These calculated values have been blurred a little, so none is exact.

Method: approximate r2SCAN+rVV10 with HSE06 band edges; property: hole barrier height; structure: KCl(100) (Fm3̄m) covered by RuAl(100) (Pm3̄m) (remark: this method failed a lab check: a barrier's change between two metals on one substrate); value: 4.64 eV.
The ΔE for impurity transfer (bulk Ge → bulk Si₀.₅Ge₀.₅) obtained with approximate DFT-HSE06 for an interstitial O atom at the Si₀.₅Ge₀.₅-on-Ge(001) interface (1.55×10¹⁴ per cm²) (remark: the alloy is an ordered stand-in) is about -1.89 eV.
The predicted energy of the interstitial configuration at the interface, measured from the primary interface site for H as an interstitial at the interface of In0.25Ga0.75As on GaAs(001) (1.56×10¹⁴ per cm²), using approximate DFT-r2SCAN, is 0.0 eV.
For the C(O)–F(O) pair in ordered Hf₀.₅Zr₀.₅O₂ (Pc, an ordered alloy), approximate DFT-HSE06 gives the complex binding energy ((C(O)–F(O))³⁺ from C(O)²⁺ + F(O)⁺, positive means attraction) as about 0.1 eV.
The table lists the approximate DFT-r2SCAN upper bound for the barrier height of long-range 3-D migration for diffusion of titanium-site gold via titanium vacancies in hcp Ti (P6₃/mmc) as about 1.02 eV.
Going by approximate DFT-r2SCAN, the E(2+/+) - E_VBM for the Al(La)–Zr(La) pair in hexagonal La₂O₃ (remark: the host may rearrange around Al_La–Zr_La(+2)) should be -0.47 eV.
For the Be(Ga)–Fe(Ga) pair in wurtzite GaN (P6₃mc), approximate DFT-HSE06 gives the complex binding energy (neutral defects, positive means attraction) as 0.27 eV.
At the approximate DFT-HSE06 level, the complex binding energy (Fermi level at the host's own trapped hole's level, positive means attraction) for the La(Hf)–Zr(Hf) pair in polar orthorhombic HfO₂ (Pca2₁) (remark: the host may rearrange around La_Hf–Zr_Hf(+2); the host may rearrange around La_Hf(+2)) is about 0.2 eV.
What does approximate DFT-HSE06 give for the E_CBM - E(−/2−) of the C(S)–V(W) pair in 2H-WS₂ (P6₃/mmc)? about 0.33 eV.
Applied to a ZrC/CdS(0001̄) Schottky contact (remark: this method failed a lab check: a barrier's change between two contacts on one III–V crystal; this method failed a lab check: a barrier's change between two nitrides or other such compounds on Si or Ge), approximate r2SCAN with HSE06 band edges gives the electron barrier height as about -0.29 eV.
